Rough figures, taken from calculations and perturbed at random.

If approximate r²SCAN (VASP, relaxed) is used for selenium incorporated in the film on the silicon site surrounded by 6 titanium and 2 silicon atoms (site 1) in sample 11 of silicon contacted with amorphous Ti0.50Si0.50, the resulting electron barrier height shift is 0.0 eV.
In the approximate r²SCAN+rVV10 with HSE06 band edges description of orthorhombic BaB2Se6(001) with an orthorhombic NdGaO3(001) overlayer (remark: 4f levels left out), the conduction-band offset (film minus the substrate) is 1.71 eV.
Our approximate r²SCAN estimate of the migration barrier in all three dimensions for vacancy-assisted diffusion of substitutional nitrogen on oxygen sites in garnet Y3Al5O12 (Ia-3d, singly positive) is 1.74 eV.
The predicted pairing energy ((As_C-As_C)^{×} from As_C^{×} + As_C^{×}, positive if bound) for As on C's site next to As on C's site in C (Fd-3m) (remark: As_C–As_C(0) has rearranged away from the named sites; the host may rearrange around As_C–As_C(0); As_C–As_C(0) may not be converged), using approximate r²SCAN, is 1.0 eV.
For tetragonal AlGaAs2(100) [zincblende (110)]/cubic CrN(100), we find the approximate r²SCAN+rVV10 work of separation per unit area to be about 0.77 J m⁻².
[approximate r²SCAN+rVV10] The work of separation per unit area for monoclinic PbTi3O7(100)/cubic SiGe(110) is about 1.6 J m⁻².
The pairing energy (neutral pair from neutral constituents, positive if bound) that approximate HSE assigns to the boron–oxygen complex (B_Ge–O_i) in zinc blende Si0.5Ge0.5 (atomically ordered alloy) is about 0.9 eV.
If you need the valence-band offset (film minus the substrate) for scheelite-type CaZnF4(101) with a wurtz-stannite Cu2MgSiS4(010) overlayer, approximate r²SCAN+rVV10 with HSE06 band edges gives 3.54 eV.
Going by approximate r²SCAN+rVV10 with HSE06 band edges, the conduction-band offset (film minus the substrate) for Pnnm PtO2(010) on I-42d CuBSe2(101) should be about -0.86 eV.
When vacancy-assisted diffusion of substitutional tantalum on silver sites in Ag (remark: The lowest form has the vacancy as far from the guest as the definition allows, so they may repel, and be kept together only by the definition) is treated with approximate r²SCAN, the vacancy formation energy is about 0.9 eV.
What does approximate HSE give for the pairing energy (neutral pair from neutral constituents, positive if bound) of the aluminum–nitrogen complex (Al_Hf–N_O) in HfO2 (Pca21)? 1.6 eV.
In approximate HSE06+SOC, the valence-band offset (first layer minus the second layer) associated with an In0.4375Al0.0625Ga0.5P/Ge heterostructure, (110) orientation, at the in-plane lattice constant of Ge is -1.16 eV.
